Machine-learning estimates, not calculations

ML-r2SCAN+rVV10 predicts that a Mo$_2$N(100) (I4$_1$/amd)/MgAg(110) (Pm-3m) junction has a W$_{sep}$ of 2.26 J/m².
ML-r2SCAN+rVV10 predicts that a SrHg(100) (Pm-3m)/IrP$_3$(100) (Im-3) junction (remark: this method failed a lab check: work of separation) has a W$_{sep}$ of 2.32 J/m².
ML-r2SCAN+rVV10 predicts that Fm-3m Pb(100) on Im-3m Li(110) has a W$_{sep}$ of 1.21 J/m².
ML-r2SCAN+rVV10 gives a Zr$_2$Si(001) (I4/mcm)/BiO$_2$(11-1) (C2/c) junction (remark: this method failed a lab check: work of separation) a W$_{sep}$ of 6.27 J/m².